Rough figures, taken from calculations and perturbed at random

Within approximate HSE06, N substituting for O paired with the Cl-on-O substitution at nearest-neighbour distance in wurtzite ZnO (P63mc) is found to have a binding energy of the neutral pair of 2.29 eV.

Within approximate HSE06, the Ta_Hf-O_i complex in HfZrO4 (Pc) (an ordered alloy) is found to have a binding energy (positive if they attract) (Ta_Hf(+1) + O_i(0) → Ta_Hf–O_i(+1)) of 0.31 eV.

A single La atom replacing Al as a nearest neighbour of a single Al vacancy in α-Al2O3 was studied in approximate HSE06 (remark: La_Al–v_Al(0) can rearrange into a lower defect; the host may rearrange around La_Al–v_Al(0); La_Al–v_Al can rearrange into a lower defect; v_Al can rearrange into a lower defect), where its neutral-state association energy equals 3.06 eV.

Be on the Si site paired with Be substituting for Si in 4H-SiC was studied in approximate HSE06 (remark: Be_Si–Be_Si(0) may not be converged; Be_Si–Be_Si can rearrange into a lower defect), where its ε(0/-1) above the valence band maximum equals 0.28 eV.

Ta migration by the interstitial mechanism in HfO2 (Pca21) (polar orthorhombic, charge +5) was studied in approximate r2SCAN, where its migration enthalpy (along [0 0 1]) equals 2.38 eV.

A complex of Ge in place of one Si atom and a N_O substitution in α-quartz SiO2 was studied in approximate HSE06, where its +2/+1 level, VBM-referenced equals 0.56 eV.

The Al_Zr-Sc_Zr complex in monoclinic ZrO2 was studied in approximate HSE06 (remark: the host may rearrange around Al_Zr–Sc_Zr(0)), where its complex binding energy, Al_Zr(0) + Sc_Zr(0) → Al_Zr–Sc_Zr(0) equals 0.83 eV.

Within approximate HSE06, the As_N-Mn_Ga complex in wurtzite GaN is found to have a binding energy (attraction positive) for As_N(0) + Mn_Ga(+2) → As_N–Mn_Ga(+2) of 1.1 eV.

Within approximate HSE06, the nearest-neighbour pair of the Zn_Al substitutional defect and Ti substituting for Al in wurtzite AlN is found to have a binding energy (positive if they attract) (Ti_Al(+1) + Zn_Al(-1) → Ti_Al–Zn_Al(0)) of 0.94 eV.